All values below are estimates from a machine-learned model of what the named method would give, not calculations or measurements. Some random noise has been added.

If you need the trap binding energy (last interstitial only, all species neutral, positive if trapped) for interstitial titanium held at a dopant-vacancy complex of composition TeV in diamond cubic silicon (Fd-3m, No. 227), ML-estimated HSE gives 2.9 eV.
The ML-estimated HSE total cluster binding energy for a cluster of four S substituted next to a vacancy in Si-I (remark: all defects neutral) is 11.2 eV.
For a system consisting of the Ga–Zn complex (Ga$_{\mathrm{Ge}}$–Zn$_{\mathrm{i}}$) in zinc-blende SiGe (atomically ordered alloy), the ML-estimated HSE binding energy (> 0 is attractive) for neutral pair from neutral constituents is 1.7 eV.
Based on ML-estimated HSE, the binding energy (positive if they attract) (between neutral defects) for Cl at a substitutional site adjacent to Au in an interstitial position in diamond cubic Si is estimated at about 2.33 eV.
In this work, the interstitial trapping energy (energy before capture minus energy after, neutral charge states throughout) for the complex formed when the Ag_i defect joins a vacancy with four Sb on neighbouring lattice sites in diamond-cubic Ge (Fd-3m) at the ML-estimated HSE level is about 2.2 eV.
We report the ML-estimated HSE interstitial detachment energy (cost of moving the added interstitial far from the cluster, all species neutral) for the defect in diamond cubic Si (Fd-3m) made by adding platinum at an interstitial site to the vacancy-centred Se4V cluster as 1.1 eV.
[ML-estimated HSE] The complex binding energy for neutral defects (> 0 is attractive) for Ag on Ge's site next to interstitial Al in diamond-cubic Ge (Fd-3m) is about 2.71 eV.
Here the incremental binding energy (separate cluster and interstitial minus the combined complex, all neutral) for the As4V complex in diamond cubic Si (Fd-3m) with a single tungsten interstitial attached is given by ML-estimated HSE as 1.3 eV.
For the binding energy (positive if they attract) (between neutral defects) of the Nb–Cu complex (Nb_{Ge}–Cu_{Si}) in zinc blende SiGe (F-43m, long-range-ordered alloy), ML-estimated HSE yields about 1.7 eV.
Within ML-estimated HSE, the pairing energy (neutral pair from neutral constituents, positive means attraction) for In on Ge's site next to Sc on Si's site in zinc-blende SiGe (F-43m, an ordered alloy) comes to 0.35 eV.
For the binding energy (positive if they attract) (between neutral defects) of the Mn-W pair (Mn$_{\mathrm{Si}}$–W$_{\mathrm{i}}$) in zinc-blende Si$_{0.5}$Ge$_{0.5}$ (F$\bar{4}$3m, ordered alloy), ML-estimated HSE yields about 2.44 eV.
For one hafnium atom in an interstitial position added to a cluster of one Ga substituted next to a vacancy in germanium, ML-estimated HSE gives the sequential binding energy (energy with which the preformed neutral cluster holds one further neutral interstitial) as 2.68 eV.
